Crystal; Space group; System; Theory; Remark; Result
Sr6Al2InSb6F3; P42/mcm; -; ML-DFT (r2SCAN); -; heat of formation -1.77 eV atom⁻¹
amorphous Si40W34Hf16Te10 oxide; -; -; ML-r2SCAN+rVV10; a learned potential made the glass; formation energy -2.60 eV atom⁻¹
monoclinic ZnHfBaAs₃; #11; -; ML-r2SCAN+rVV10; -; plasma energy 2.45 eV
(110)-oriented tetragonal Sc₂LuP₁₅ surface; #113; from the bulk band edges; ML-hybrid DFT (HSE06); -; ionization potential (IP) 5.66 eV
Hg₀.₃₁₂₅Zn₀.₆₈₇₅S₀.₁₂₅Se₀.₈₇₅/Hg₀.₃₁₂₅Zn₀.₆₈₇₅Se grown on GaAs(110); -; -; ML-HSE06 + SOC; this method failed a lab check; conduction band step from Hg₀.₃₁₂₅Zn₀.₆₈₇₅S₀.₁₂₅Se₀.₈₇₅ to Hg₀.₃₁₂₅Zn₀.₆₈₇₅Se -0.01 eV
cubic Cd₃Se₄; #215; -; ML-r2SCAN+rVV10; -; estimated energy band gap 0.66 eV
amorphous Sb49Si3Bi26S22; -; -; ML-r2SCAN with HSE06's shift; "a learned potential made the glass; this method failed a lab check"; estimated optical band gap Eg from the Tauc plot 0.41 eV
InOI bilayer; -; -; ML-r2SCAN+rVV10; this method failed a lab check; ideal work of separation 0.227 J m⁻²